compound  space group  system  theory  remark  result
Sn2Cu2Te3Se  C2  -  ML-HSE06  -  energy of formation -0.24 eV/atom
non-crystalline 61.1SiO2·22.2B2O3·16.7Al2O3  -  -  ML-r2SCAN+rVV10  a learned potential made the glass  density 2.20 g/cm³
SrGeSeO6  P312  temp. 300 K  ML-r2SCAN  -  isotopically pure lattice thermal conductivity 11.0 W/(m K)
amorphous Zr53Pb47 oxide  -  -  ML-r2SCAN  a learned potential made the glass  static dielectric constant 22.6
SnHf3O8  Pc  -  an ML model of a calculation of effective masses (r2SCAN on HSE06's structure, without spin-orbit coupling)  -  mean hole mass 3.9 mₑ
V3Ge/Si(110), with Pt segregation  -  -  ML-r2SCAN  -  interface energy 0.02 J/m²
GaN channel with an a-In0.6Ti0.4O1.7 dielectric  -  -  ML-r2SCAN with hybrid band edges  a learned potential made the glass; this method failed a lab check  electron barrier -0.28 eV
amorphous Ca69Zr31 oxide  -  -  ML-r2SCAN  a learned potential made the glass  static dielectric constant 16.3
Ru(0001)/Si-ended Ti3SiC2(0001)  -  -  ML-r2SCAN+rVV10  this method failed a lab check  work of separation 4.85 J/m²
GeSb2Te4  R3m  Ga on Ge's site  ML-HSE06  further charges may be stable  transition level above valence band (0/-1) 0.01 eV
Pt4Ba3Ge2  C2/m  -  ML-r2SCAN  -  predicted band gap 0.00 eV
WLa6O12  R-3  W self-interstitial (W_i), at the allowed chemical potentials that minimize its formation energy  ML-r2SCAN with HSE06 band edges  further charges may be stable  formation energy with Fermi level in mid gap 0.03 eV